BaSn2Pt [Pmmn, orthorhombic] by ML-r2SCAN meta-GGA -> imaginary part of the interband dielectric function at 1.5 eV 15.5
Zn5Ga2 [P-1, triclinic] by ML-r2SCAN meta-GGA -> imaginary part of the interband dielectric function at 1.5 eV 39.9